None of the values below was calculated or measured; each is a machine-learned estimate of what the named method would yield. Some random noise has been added.

Going by ML-r2SCAN, the relaxed separation energy per unit area for Ir(111) deposited over an amount of Cl equivalent to 0.44 ML on B-ended aluminium diboride-type TiB2(0001) (remark: not checked against measurements) should be 0.2 J/m2.
The value we adopt for the ML-r2SCAN work of separation after relaxation of the Ti(0001)/SnO2(110) (rutile structure) stack with 9.3 atoms/nm² of H between the layers (remark: not checked against measurements) is 5.3 J/m2.
ML-r2SCAN | the Pt(001)/MgO(110) (rock salt structure) stack with an amount of F equivalent to 2/3 ML between the layers (remark: not checked against measurements) | relaxed work of separation | 1.4 J/m²
For the relaxed interfacial work of separation of the Pt(111)-on-CeO2(111) (fluorite structure) interface carrying 1.0e15 atoms/cm² of S (remark: this method failed a lab check: a work of adhesion's change between two substrates), ML-r2SCAN+rVV10 yields 0.6 J/m2.
Using ML-r2SCAN, we find that the work of separation (relaxed, with the impurity staying on whichever surface gives the lower energy) for Pt(001) on PtCoO2(11-20) (delafossite structure) with 10.4 atoms/nm² of S between them (remark: not checked against measurements) is 1.2 J/m2.
The value we adopt for the ML-r2SCAN separation energy per unit area (after relaxation, impurity kept on the side that minimizes the energy) of the Au(111)/Pt-ended PtCoO2(0001) (delafossite structure) stack with F at an areal density of 4.2 nm^-2 between the layers (remark: not checked against measurements) is 1.5 J/m2.
The ML-r2SCAN+rVV10 data give the relaxed adhesion energy (work per area to split the interface, minimized over which surface keeps the impurity) for the V(110)/LiTaO3(10-10) (lithium niobate structure) junction incorporating 9.2 Al atoms per square nanometre (remark: this method failed a lab check: a work of adhesion's change between two substrates) as 1.43 J/m2.
Using ML-r2SCAN+rVV10, we find that the relaxed work of separation for TiN(001)/fluorite-type NiSi2(110) with 2.4 F atoms per square nanometre between film and substrate (remark: this method has passed no lab check, and failed one on pairs that react) is 0.8 J/m².
Estimated work of separation after relaxation for the interface between Os(0001) and caesium chloride-type RuSi(110) containing B at a coverage of 1/4 ML (remark: not checked against measurements) (ML-r2SCAN): 3.5 J/m2.
In the case of Pb(001) on β-YF3-type YF3(001) with 3.8 F atoms per square nanometre where the two meet (remark: not checked against measurements), the film-substrate work of separation (including relaxation, with the impurity remaining on the surface where it is more stable) from ML-r2SCAN is 0.6 J/m2.
